A fitted model's guesses for materials that may not exist

When an Ag vacancy in Ag2InBTe4 (I-4) is calculated with ML-r2SCAN with HSE06 band edges (remark: further charges may be stable), the acceptor ionization energy (0/-1) is 0.04 eV.

We ran ML-DFT (PBEsol) on the (110) face of La2CdTiO6 (P2_1/c) and found that its γ_surf is 1.07 J/m^2.

We ran ML-r2SCAN meta-GGA on KPt2In (I-42d) and found that its G-modulus is 20.6 GPa.

When H34C18S3N2O3 (C2/m) is calculated with ML-r2SCAN+rVV10, the CBM effective mass is 6.0 m0.